Na5SbO5 (C2/c, No. 15) by ML-r2SCAN meta-GGA => estimated bandgap energy 2.33 eV